| Compound | Method | Dipole-induced potential shift at the interface [eV] |
|---|---|---|
| P21/c Mg3P2O8(011) on F-43m ZnS(110) | ML-r2SCAN+rVV10 | 0.03 |
| P63mc PbI2 (0001) [4H polytype]/P63mc ZnO (10-10) junction | ML-r2SCAN+rVV10 | -0.53 |
| P63/mmc Zr (0001)/P42/mnm SnO2 (100) junction | ML-r2SCAN+rVV10 | -1.38 |
| R-3m RbDyO2(10-14) on C2/m Ga2O3(100) | ML-r2SCAN+rVV10 | -2.38 |